Q: What does ML-r2SCAN give for Ba$_{3}$SrBiSe$_{6}$ in R$\bar{3}$ (300 K)?
A: The heat-capacity-weighted anharmonic linewidth (% of frequency) is 2.90.

Q: What does ML-r2SCAN give for Ca$_{2}$SiH$_{8}$ in C2/m (300 K)?
A: The heat-capacity-weighted anharmonic linewidth (% of frequency) is 3.42.